Estimated by a model fitted to DFT

Task: estimate the ML-predicted HSE06 result for a Ca substitutional on Hf next to the C interstitial in monoclinic hafnium(IV) oxide.
Answer: Eb (Ca_Hf^{2-} + C_i^{0} → (Ca_Hf-C_i)^{2-}, energy released on pairing) 0.65 eV